{"compound": "MgHg2CdTe4", "space_group": "No. 121", "system": "at a temperature of 300 K", "method": "ML-r²SCAN+rVV10", "heat-capacity-weighted anharmonic linewidth-to-frequency ratio in percent": 5.66}
{"compound": "TiN (001) on B2O3 (01−11)", "method": "ML-r²SCAN+rVV10", "remark": "this method failed a lab check", "effective work of adhesion min(W_sep, 2γ_metal) [J m⁻²]": 0.428}
{"compound": "Zr4GaC2Sb", "space_group": "No. 187", "method": "ML-DFT-r2SCAN", "localised surface plasmon Q factor (−ε1/ε2) for 633 nm light": 0.16}
{"compound": "Cr4GeN2Sb", "space_group": "No. 187", "method": "ML-DFT-r2SCAN", "C44 [GPa]": 71.8}
{"compound": "SrIr4Zn8", "space_group": "No. 139", "method": "ML-DFT-r2SCAN", "interband contribution to ε2 at 5 eV": 7.45}
{"compound": "silver hexafluorogermanate (Ag2GeF6)", "space_group": "No. 14", "method": "ML-r²SCAN + SOC", "valence-band spin-splitting constant [eV Å]": 0.0000}
{"compound": "Hf4Al2Co3Ni3", "space_group": "I-4m2", "method": "ML-DFT-r2SCAN", "ħω_p (max) [eV]": 3.42}
{"compound": "GaAl2(VO4)3", "space_group": "No. 5", "method": "ML-DFT-r2SCAN", "largest thickness-shear coupling k² [%]": 3.2}
{"compound": "MgPSe", "space_group": "No. 62", "method": "ML-r²SCAN+rVV10", "cohesive energy Ec [eV per atom]": 3.48}
{"compound": "TiPd8Cu2", "space_group": "No. 12", "method": "ML-DFT-r2SCAN", "resistivity × MFP along the best axis [×10⁻¹⁶ Ω m²]": 15.5}
{"compound": "Ca2BaTeO6", "space_group": "No. 53", "method": "ML-DFT-r2SCAN", "cohesive energy per atom with spin-orbit coupling (SOC) [eV per atom]": 5.13}
{"compound": "CsLaGeSe4", "space_group": "P21", "method": "ML-r²SCAN+rVV10 shifted to the HSE06 gap", "static electronic birefringence": 0.112}